- 2L-LiAlH2S6: ML-r2SCAN+rVV10 (remark: this method failed a lab check) energy per unit area required to separate the layers 0.265 J/m²
- CrC (R-3m): ML-PBEsol+SOC intrinsic resistivity at 300 K 17.2 uOhm cm
- palladium monosilicide (011) (Pnma) on a germanium telluride (11-20) (R3m) substrate: ML-r2SCAN+rVV10 with HSE06 band edges (remark: this method failed a lab check) barrier height Φ_Bn 0.59 eV
- SrSnTeO6 (P312), Al replacing Sn (Al_{Sn}): ML-DD-RSH-CAM (remark: further charges may be stable) E(-/0) - E_VBM 2.92 eV
- Zn68In8Sn8Te16 glass: ML-r²SCAN (remark: a learned potential made the glass) static dielectric constant ε_0 21.6
- R-3m Ba3Nb2O8(0001) on R-3m CaCN2(01-12): ML-r2SCAN+rVV10 (remark: this method failed a lab check) work per unit area to separate the interface into two free surfaces 0.67 J/m²
- CoO2 (Pbcn): ML-r2SCAN, quasi-harmonic to first order direction-averaged linear expansion coefficient α_L(300 K) computed with the r2SCAN functional 5.9 10⁻⁶/K
- AlPaO4 (C2/m), Al vacancy (V_{Al}), in the growth limit that most favours this defect: ML-r2SCAN with HSE06 band edges (remark: further charges may be stable) formation energy ΔE_f with the Fermi level at the center of the bandgap 3.19 eV
- Mg(OH)2·H2O (P31c): ML-r²SCAN static dielectric constant ε_0 4.80
- MgAl4SiAs6 (P21/m): ML-HSE06+D3 heat of formation -0.45 eV atom⁻¹
- antimony/a-ZrO2 stack: ML-r²SCAN (remark: a learned potential made the glass; this method failed a lab check) effective work function 4.52 eV
- 67TiO2–23.1TeO2–9.9B2O3 glass (mol%): ML-r²SCAN (remark: a learned potential made the glass) static dielectric constant ε_0 21.1
- Ni3Sn4(001) (C2/m)/indium monosulfide (010) (Pnnm) interface, lattice match 3: ML-r2SCAN+rVV10 (remark: this method failed a lab check) work per unit area to separate the interface into two free surfaces 1.30 J/m²
- (321) Th2SrAs surface (Fm-3m): ML-r2SCAN+rVV10 vacuum work function 2.86 eV
- MnPt2Ni2 (Cmmm): ML-r²SCAN Drude plasma energy ħΩ_p 5.35 eV
- Y2Se3 (Fddd), N replacing Se (N_{Se}): ML-r2SCAN with HSE06 band edges (remark: further charges may be stable) E(-/0) - E_VBM 0.23 eV
- CeCr2CoNi2Te9 (P2/m): ML-r²SCAN bulk elastic modulus 45.8 GPa
- YRh2Ge2 (I4/mmm), (001) surface: ML-r²SCAN vacuum work function 2.83 eV
- In78H22 glass (density 2.218 g/cm³): ML-r2SCAN+rVV10 (remark: a learned potential made the glass) per-atom formation energy 0.04 eV atom⁻¹
- (103) Zn2Ir3 surface (I4/mmm): ML-r²SCAN vacuum work function 4.82 eV
- KNa14Si7H43 (P1): ML-r²SCAN m_e* 0.77 m₀
- BaIrH5 (Pna21): ML-r²SCAN ion-clamped dielectric constant (r²SCAN) 4.57
- (116) ZrZn2 surface (I4/mmm): ML-r²SCAN surface formation energy 1.64 J/m²
- Tl2InPaF8 (P1): ML-r²SCAN static dielectric constant ε_0 20.1